* Ti19Se12 in C2/m: ML-DFT-r2SCAN reflectance at 650 nm 52.4 %
* NbNi12Mg3 in P4/mmm: ML-DFT-r2SCAN reflectance at 650 nm 66.8 %
* LaAl3Si3 in R-3: ML-DFT-r2SCAN reflectance at 650 nm 44.0 %
* Ca12Pd6Al in Im-3: ML-DFT-r2SCAN reflectance at 650 nm 62.0 %
* Ba3Mg2Hf4 in C2/m: ML-DFT-r2SCAN reflectance at 650 nm 53.4 %
* ordered CaIn1.5Al0.5Si2 in P-4m2: ML-DFT-r2SCAN reflectance at 650 nm 51.4 %
* Mg4Zr2V3Fe15 in Pbam: ML-DFT-r2SCAN reflectance at 650 nm 57.9 %
* Ti5TaFe4 in P4/mmm: ML-DFT-r2SCAN reflectance at 650 nm 57.8 %
* CaNb3Se6 in P63/mcm: ML-DFT-r2SCAN reflectance at 650 nm 36.2 %
* Ba3ScAs8 in P3m1: ML-DFT-r2SCAN reflectance at 650 nm 38.6 %
* Ca3Mg4Cu2 in C2/m: ML-DFT-r2SCAN reflectance at 650 nm 79.6 %
* SrAgSbPt in R-3c: ML-DFT-r2SCAN reflectance at 650 nm 46.0 %